Surrogate-model predictions

At the estimated r²SCAN+rVV10 level, the fcc Au(111)/orthorhombic Rh₂O₃(001) interface (remark: this method failed a lab check: work of separation) shows a W_sep of 1.76 J m-2. At the estimated r²SCAN+rVV10 level, the TiSi₂(001) (Cmcm)/wurtzite CuI(101̄0) interface (remark: this method failed a lab check: work of separation) shows a W_sep of 1.14 J m-2. According to estimated r²SCAN+rVV10, the Au(111)–zinc blende-structured BN(110) interface (remark: this method failed its lab check) has a W_sep of 0.73 J m-2. According to estimated r²SCAN+rVV10, the orthorhombic CaBr₂(100)/rhombohedral BaSiF₆(112̄0) interface has a W_sep of 0.39 J m-2. According to estimated r²SCAN+rVV10, the L12 VRh₃(111)/cubic Sc₃InN(111) interface has a W_sep of 4.29 J m-2. At the estimated r²SCAN+rVV10 level, P6/mmm ThIr5(11-21) on Im-3m W(111) shows a W_sep of 5.18 J m-2. According to estimated r²SCAN+rVV10, the fluorite-type NiSi₂(111)/monoclinic MnPS₃(001) interface (remark: this method failed a lab check: work of separation) has a W_sep of 0.35 J m-2. At the estimated r²SCAN+rVV10 level, the tetragonal MnAl(001)/hexagonal SrAg₅(0001) interface shows a W_sep of 2.23 J m-2. At the estimated r²SCAN+rVV10 level, the orthorhombic P₂O₅(100)/cubic BaTe(100) interface shows a W_sep of 0.35 J m-2. At the estimated r²SCAN+rVV10 level, the cubic Si(100)/GaSe(0001) (P6₃/mmc) interface shows a W_sep of 0.28 J m-2. According to estimated r²SCAN+rVV10, the body-centered tetragonal In(001)/orthorhombic Ba₃P₄(110) interface (remark: this method failed a lab check: work of separation) has a W_sep of 0.78 J m-2. At the estimated r²SCAN+rVV10 level, the hexagonal MoS₂(0001)/tetragonal CuBSe₂(101) interface shows a W_sep of 0.41 J m-2. At the estimated r²SCAN+rVV10 level, the rhombohedral SrSn₂As₂(0001)/cubic FeNi₃(111) interface shows a W_sep of 1.75 J m-2. According to estimated r²SCAN+rVV10, the cubic Cu₃Au(100)/β-W(100) interface has a W_sep of 4.79 J m-2. According to estimated r²SCAN+rVV10, the cubic GaAs(110)/2H-AgAlO₂(101̄0) interface has a W_sep of 0.72 J m-2. At the estimated r²SCAN+rVV10 level, the fcc Pd(100)/tetragonal InGaSb₂(100) [zincblende (110)] interface (remark: this method failed a lab check: work of separation) shows a W_sep of 2.93 J m-2. At the estimated r²SCAN+rVV10 level, the cubic ScAl₃(111)/hexagonal MgB₂(0001) interface shows a W_sep of 3.92 J m-2. At the estimated r²SCAN+rVV10 level, the rhombohedral PdCoO₂(011̄2)/hexagonal AlB₂(101̄1) interface shows a W_sep of 2.34 J m-2. At the estimated r²SCAN+rVV10 level, the cubic KMnF₃(100)/half-Heusler LiAlSi(100) interface shows a W_sep of 2.09 J m-2. According to estimated r²SCAN+rVV10, P63/mmc Hf(10-10) on P4/mmm K2PtCl4(111) (remark: this method failed a lab check: work of separation) has a W_sep of 2.63 J m-2. At the estimated r²SCAN+rVV10 level, the hexagonal WN(101̄0)/orthorhombic PtGe₂(101) interface shows a W_sep of 1.3 J m-2. At the estimated r²SCAN+rVV10 level, the cubic K₂SnCl₆(110)/cubic CsCl(110) interface shows a W_sep of 0.15 J m-2. At the estimated r²SCAN+rVV10 level, the cubic YbHg(111)/hcp Os(101̄1) interface shows a W_sep of 3.04 J m-2. According to estimated r²SCAN+rVV10, Fddd TiSi2(001) on P6322 Ni3N(0001) has a W_sep of 4.77 J m-2.